Machine-learning estimates, not calculations

Cmc21 MoP2(010) on P-6m2 ZrTe(11-20) / estimated r2SCAN+rVV10 / interfacial work of separation: 1.8 J m⁻²
Ti₃InN(100) with a HfSi₂(010) overlayer / estimated r2SCAN+rVV10 / interfacial work of separation: 3.8 J m⁻²
SrPd₂(111) with a Ta(110) overlayer / estimated r2SCAN+rVV10 / interfacial work of separation: 2.6 J m⁻²
Pm-3m Ni3Ge(111) on I4/mcm Mo5Ge3(101) / estimated r2SCAN+rVV10 / interfacial work of separation: 3.4 J m⁻²
BaZrO₃(110) with a Cu₂CdSiTe₄(110) overlayer / estimated r2SCAN+rVV10 / interfacial work of separation: 0.8 J m⁻²